# A fitted model's guesses for possibly hypothetical materials

Task: estimate the ML-HSE06+SOC result for In₀.₄₃₇₅Ga₀.₅₆₂₅As₀.₇₅P₀.₂₅/In₀.₅Ga₀.₅As₀.₈₁₂₅P₀.₁₈₇₅ on a (001) In₀.₂₃₂Ga₀.₇₆₈As substrate (remark: this method failed a lab check).
Answer: CBO (In₀.₅Ga₀.₅As₀.₈₁₂₅P₀.₁₈₇₅ relative to In₀.₄₃₇₅Ga₀.₅₆₂₅As₀.₇₅P₀.₂₅) -0.05 eV